Surrogate-model predictions

compound, space group, system, method, result
zinc-blende GaAs, -, La at a site normally held by Ga in the first coordination shell of the Co interstitial, estimated HSE06, binding energy (Fermi level at the conduction band's bottom) 0.15 eV
bulk 2H-WSe2, -, first-neighbour pair formed by Sr at a site normally held by W and the As_W substitutional defect, estimated HSE06, "binding energy, neutral complex from neutral partners 0.91 eV"
θ-Al2O3, C2/m, Ge atom occupying an Al site paired with interstitial Mn, estimated HSE06, binding energy (positive if they attract) (between neutral defects) 1.1 eV
4H-SiC, -, one Cl atom in an interstitial position as a nearest neighbour of the As_Si substitutional defect, ML-estimated HSE06, reaction energy gain for As_Si(+1) + Cl_i(+1) → As_Si–Cl_i(+2) -0.48 eV
"Hf0.5Zr0.5O2 in hafnia's polar orthorhombic form, with Hf and Zr in alternate (001) planes", -, S_O-Cu_i pair, surrogate HSE06, association energy for S_O(0) + Cu_i(+2) → S_O–Cu_i(+2) 0.48 eV
monoclinic ZrO2, -, W_Zr-H_i complex, estimated HSE06, binding energy evaluated at mid-gap -0.12 eV
2H-MoS2, -, Cl on S's site next to Ge on Mo's site, ML-estimated HSE06, fixed-charge binding energy (q = 0) 0.85 eV
zinc-blende GaP, F-43m, complex of Cd replacing a Ga atom and a Cu_i interstitial, surrogate HSE06, binding energy for Cd_Ga(-1) + Cu_i(+1) → Cd_Ga–Cu_i(0) 0.59 eV
α-GaN, -, C_N-Co_i complex, ML-HSE06, binding energy for all-neutral constituents 3.29 eV
rutile TiO2, -, Br_O-Y_Ti pair, ML-predicted HSE06, binding energy of the +4 complex 0.34 eV
α-quartz SiO2, -, single N interstitial paired with a vacant O site at nearest-neighbour distance, estimated HSE06, binding energy in the neutral charge state 2.31 eV
polar orthorhombic HfO2, -, Re on Hf's site next to a vacancy of O, surrogate HSE06, E_B (neutral) 0.91 eV
rutile GeO2, P42/mnm, substitutional Hf on the Ge site next to Cl at an interstitial site, ML-predicted HSE06, fixed-charge binding energy for Hf_Ge(0) + Cl_i(+2) → Hf_Ge–Cl_i(+2) 0.41 eV
c-Si, -, "complex of a hydrogen atom at an interstitial site and an extra, interstitial manganese atom", ML-HSE06, binding energy (attraction positive) for H_i(-1) + Mn_i(+1) → H_i–Mn_i(0) 1.9 eV
2H-AlN, -, Na_Al-W_Al complex, surrogate HSE06, charge-neutral pair binding energy 5.78 eV
rhombohedral LaAlO3, -, complex of a Ga atom occupying an Al site and Ga at an O site, estimated HSE06, defect-pair binding energy for Ga_Al(0) + Ga_O(+3) → Ga_Al–Ga_O(+3) 0.35 eV
diamond, -, Ge occupying one C site adjacent to a vacant C site, surrogate HSE06, binding energy (positive if they attract) (Fermi level at the conduction band's bottom) 8.46 eV
monoclinic Ga2O3, -, nitrogen in place of one oxygen atom next to scandium in place of one gallium atom, estimated HSE06, association energy for N_O(+1) + Sc_Ga(0) → N_O–Sc_Ga(+1) -0.24 eV
hexagonal La2O3, -, Fe_La-Re_La complex, surrogate HSE06, binding energy with pair and constituents neutral 1.71 eV
bulk hexagonal BN, -, Hf_B-Se_N complex, ML-HSE06, pair binding energy (Hf_B(+1) + Se_N(+1) → Hf_B–Se_N(+2)) -0.96 eV
β-Si3N4, P63/m, Lu_Si-Se_N complex, estimated HSE06, binding energy (Fermi level at mid-gap) 0.74 eV
"hafnon, HfSiO4", -, V_Hf vacancy beside Ga replacing a Si atom, estimated HSE06, reaction energy gain for Ga_Si(-1) + v_Hf(-1) → Ga_Si–v_Hf(-2) 0.46 eV
"crystalline InGaZnO4, with Ga and Zn ordered in rows", -, nearest-neighbor pair of strontium in place of one gallium atom and a P_In substitution, ML-HSE06, neutral binding energy 2.96 eV
wurtzite BeO, -, vacancy of O next to interstitial Na, ML-estimated HSE06, binding energy when E_F lies at the conduction band's bottom 2.71 eV